Estimated by a model fitted to DFT

With estimated DFT-HSE06, we obtain for an O interstitial neighboring a Sb-for-In substitution (O_i–Sb_In) in bixbyite indium sesquioxide a binding energy (positive if bound) for neutral pair from neutral constituents of 2.19 eV.

Calculations on a Mn interstitial defect neighboring an O vacancy defect (Mn_i–Vac_O) in hexagonal lanthanum(III) oxide in P-3m1, trigonal with ML-DFT-HSE06 yield a binding energy (positive if bound) for Vac_O[2-] + Mn_i[-] → (Vac_O–Mn_i)[3-] of 0.75 eV.